All results below come from a machine-learned surrogate that estimates what the named method would give; none is a calculation or measurement. Some random noise has been added.

Note on a nearest-neighbor Mg_Si–B_i pair in zinc-blende SiGe (an ordered alloy): pairing energy (isolated defects minus complex) for neutral pair from neutral constituents with estimated HSE06 is about 2.1 eV.
Note on the vacancy-centred N3ZnV cluster in diamond cubic Si (Fd-3m, cubic): total complex binding energy (summed formation energies of the neutral constituents minus that of the neutral cluster) with estimated HSE06 is 9.02 eV.
Applied to one Mg atom in place of a host Ge atom at the interface of Ge(110) with an overlayer of Cu (remark: an idealized interface), estimated r2SCAN gives the segregation energy (negative when the best interface site is more stable than a site inside the semiconductor) as -1.59 eV.
For a system consisting of TiN(001) on WC-terminated W2C(110) with B at 0.33 monolayer coverage trapped beneath the film (remark: this method has passed no lab check, and failed one on pairs that react), the estimated r2SCAN+rVV10 interfacial work of separation (both surfaces relaxed, impurity retained by the one that binds it more strongly) is 2.38 J m⁻².
Estimated HSE06 predicts the binding energy of the complex (isolated defects minus complex) for neutral defects for Zr on Ge's site next to interstitial Pt in zinc-blende SiGe (F-43m, an ordered alloy) to be 3.23 eV.
With the estimated HSE06 functional, the pair binding energy for neutral defects (> 0 is attractive) for an Au–N defect pair (Au_i–N_Si) in zinc-blende Si0.5Ge0.5 (an ordered alloy) works out to 1.8 eV.
Based on estimated r2SCAN+rVV10, the work of separation after relaxation for the Cu3Au(111)/tetragonal zirconia-structured ZrO2(101) interface with 4.4 atoms/nm² of O (remark: this method failed a lab check: a work of adhesion's change between two substrates) is estimated at 1.1 J m⁻².
With estimated r2SCAN+rVV10, the relaxed work of separation (cost per unit area of detaching the film, with the impurity on the more favourable face) for K(110)/TaN-terminated tungsten carbide-structured TaN(10-11) with 1.3e15 F atoms per square centimetre between film and substrate (remark: this method has passed no lab check, and failed one on pairs that react) is 0.29 J m⁻².
For the dopant segregation energy for a single Ru interstitial where PtGe2 meets Si(100) (remark: an idealized interface), the estimated r2SCAN value is about -2.4 eV.
For a system consisting of Mg(0001) in contact with TiC(001) across an interface containing O impurities at 1.4e15 cm⁻² (remark: this method has passed no lab check, and failed one on pairs that react), the estimated r2SCAN+rVV10 separation energy per unit area (after relaxation, impurity kept on the side that minimizes the energy) is 0.45 J m⁻².
Note on the zinc–platinum complex (Zn<sub>Ge</sub>–Pt<sub>i</sub>) in α-germanium: binding energy for neutral defects (positive if bound) with estimated HSE06 is about 1.25 eV.
For the dopant segregation energy (best interface site relative to the semiconductor interior, negative if the interface is preferred) for V3Si on Si(110) with Ge on a host lattice site at the interface (remark: an idealized interface), the estimated r2SCAN value is -0.1 eV.
For the association energy (positive if bound) for neutral pair from neutral constituents for a $\mathrm{Mg_{Hf}}$-$\mathrm{Mo_{i}}$ pair in monoclinic HfO$_{2}$ (P2$_{1}$/c), the estimated HSE06 value is 5.88 eV.
For a system consisting of Pd(001) on C-terminated WC(0001) with 2/3 ML of Cl where the two meet (remark: this method has passed no lab check, and failed one on pairs that react), the estimated r2SCAN+rVV10 relaxed interfacial work of separation is 0.6 J m⁻².
Evaluating the binding energy (positive if they attract) (between neutral defects) for As on O's site next to Ga on Zr's site in monoclinic ZrO2 (P21/c) with estimated HSE06 gives about 2.5 eV.
For interstitial O held at a vacancy with three C on neighbouring lattice sites in germanium (Ge), estimated HSE06 gives the interstitial trapping energy (energy before capture minus energy after, neutral charge states throughout) as 1.4 eV.
According to estimated r2SCAN, the relaxed work of separation (impurity left on the energetically preferred surface) for Pb(001) in contact with TaSi2(11-21) across an interface containing 0.90 ML of C (remark: not checked against measurements) equals 0.6 J m⁻².
The value we adopt for the estimated r2SCAN interface segregation energy of the YPt2/Si(110) interface with substitutional Se (remark: an idealized interface) is -2.8 eV.
